Machine-learning estimates, not calculations

{"formula": "monoclinic HfO2", "case": "Mo on Hf's site next to Sr on Hf's site", "xc": "ML-estimated HSE06", "remark": "shallow levels aren't counted", "location of ε(-1/-2) above the valence band edge [eV]": 3.75}
{"formula": "zircon-type HfSiO4", "case": "La substituting for Si adjacent to the Hf monovacancy", "xc": "ML-predicted HSE06", "remark": "shallow levels aren't counted", "position of the -3/-4 level above the VBM [eV]": 3.12}
{"formula": "wurtzite GaN", "case": "nearest-neighbour configuration of a single Lu atom replacing Ga and one H atom in an interstitial position", "xc": "ML-HSE06", "neutral complex dissociation energy [eV]": 0.52}
{"formula": "β-Si3N4", "case": "substitutional Be on the Si sublattice beside B in place of one Si atom", "xc": "estimated HSE06", "remark": "shallow levels aren't counted", "energy of the 0/-1 transition above the valence band top [eV]": 0.73}
{"formula": "SnO2", "sg": "P42/mnm", "case": "Ge atom at an interstitial site [0], rutile", "xc": "surrogate HSE06", "hopping barrier for long-range diffusion [eV]": 0.67}
{"formula": "zinc-blende GaAs", "sg": "F-43m", "case": "complex of Al in place of one Ga atom and an As_Ga substitution", "xc": "ML-estimated HSE06", "complex binding energy, Al_Ga(0) + As_Ga(+2) → Al_Ga–As_Ga(+2) [eV]": -0.01}
{"formula": "α-Al2O3", "case": "Si occupying one Al site paired with one C atom in an interstitial position at nearest-neighbour distance", "xc": "surrogate HSE06", "remark": "shallow levels aren't counted", "+3/+2 level, VBM-referenced [eV]": 2.17}
{"formula": "4H-SiC", "case": "single Ti atom replacing Si immediately neighbouring Au on the Si sublattice", "xc": "ML-estimated HSE06", "energy released by the reaction Au_Si(-2) + Ti_Si(0) → Au_Si–Ti_Si(-2) [eV]": 0.32}
{"formula": "bixbyite In2O3", "sg": "Ia-3", "case": "1NN complex of the Hf_In substitutional defect with an extra N atom between lattice sites", "xc": "estimated HSE06", "energy gain upon Hf_In(+1) + N_i(0) → Hf_In–N_i(+1) [eV]": 0.39}
{"formula": "alpha-quartz SiO2", "case": "Zr on Si's site next to interstitial Cr", "xc": "ML-HSE06", "binding energy in the neutral charge state [eV]": 0.64}
{"formula": "β-Ga2O3", "case": "nearest-neighbor pair of substitutional Ta on the Ga sublattice and Si substituting for Ga", "xc": "estimated HSE06", "complex binding energy, Si_Ga(+1) + Ta_Ga(+2) → Si_Ga–Ta_Ga(+3) [eV]": -0.51}
{"formula": "ZrO2", "sg": "P21/c", "case": "vacancy-mediated C diffusion, monoclinic, on O's site, paired with a vacancy of O, charge +2", "xc": "estimated HSE06", "migration energy [eV]": 2.16}
{"formula": "orthorhombic Si2N2O", "case": "H atom at an interstitial site beside substitutional S on the O sublattice", "xc": "estimated HSE06", "binding energy evaluated at the valence band's top [eV]": -0.43}
{"formula": "GaSb", "sg": "F-43m", "case": "Mn migration by the interstitial mechanism, zinc-blende, charge +1", "xc": "ML-predicted HSE06", "migration barrier [eV]": 0.42}
{"formula": "diamond cubic Si", "case": "extra, interstitial Cr atom paired with an extra, interstitial Na atom", "xc": "ML-estimated HSE06", "remark": "shallow levels aren't counted", "E(+2/+1) − E_VBM [eV]": 0.66}
{"formula": "zinc-blende InP", "sg": "F-43m", "case": "W substituting for In and substitutional N on the P site side by side", "xc": "ML-estimated HSE06", "complex binding energy for total charge +2 [eV]": 0.19}
{"formula": "Y2O3", "sg": "Ia-3", "case": "migration of interstitial Co, bixbyite, charge +2", "xc": "surrogate r2SCAN", "migration enthalpy [eV]": 1.09}
{"formula": "cubic BN", "case": "Zr_B substitutional defect as a nearest neighbour of Sr occupying one B site", "xc": "ML-estimated HSE06", "binding energy (positive if they attract) (Sr_B(-1) + Zr_B(+1) → Sr_B–Zr_B(0)) [eV]": 1.18}
{"formula": "C", "sg": "Fd-3m", "case": "As atom occupying a C site next to a Be interstitial", "xc": "ML-estimated HSE06", "remark": "shallow levels aren't counted", "ε(+1/0) measured down from the conduction band edge [eV]": 0.92}
{"formula": "zinc-blende SiGe", "case": "C_Ge-H_i complex, an ordered alloy", "xc": "ML-estimated HSE06", "remark": "shallow levels aren't counted", "(+1/0) level measured from the valence band maximum [eV]": 0.29}
{"formula": "zinc-blende ZnSe", "case": "Sn_Zn-V_Zn pair carrying total charge -2", "xc": "ML-estimated r2SCAN", "hopping barrier for long-range diffusion [eV]": 1.58}
{"formula": "Cu2O", "sg": "Pn-3m", "case": "mobile interstitial N with charge -1, cuprite", "xc": "ML-predicted r2SCAN", "hopping barrier for long-range diffusion [eV]": 1.24}
{"formula": "wurtzite ZnO", "sg": "P63mc", "case": "Zr at a site normally held by Zn as a nearest neighbour of N at an interstitial site", "xc": "surrogate HSE06", "binding energy of the complex formed via Zr_Zn(+2) + N_i(-1) → Zr_Zn–N_i(+1) [eV]": 1.81}
{"formula": "2H-AlN", "case": "Fe on the Al sublattice and C occupying one N site on neighbouring sites", "xc": "ML-estimated HSE06", "binding energy (positive if they attract) (C_N(0) + Fe_Al(0) → C_N–Fe_Al(0)) [eV]": 0.88}
{"formula": "alpha-SnO", "case": "N_O-N_i complex", "xc": "estimated HSE06", "E_B (neutral) [eV]": 1.66}
{"formula": "Hf0.5Zr0.5O2 in hafnia's polar orthorhombic form, with Hf and Zr in alternate (001) planes", "case": "Co_i-K_i pair", "xc": "estimated HSE06", "pair binding energy at total charge +2 [eV]": -0.03}
{"formula": "tetragonal SrTiO3", "case": "single Ni atom replacing Sr with La on the Ti sublattice as its nearest neighbour", "xc": "ML-predicted HSE06", "binding energy (positive if they attract) (La_Ti(+1) + Ni_Sr(0) → La_Ti–Ni_Sr(+1)) [eV]": 0.72}
{"formula": "zinc-blende BAs", "case": "Al on B's site next to As on B's site", "xc": "ML-HSE06", "charge-neutral pair binding energy [eV]": 0.09}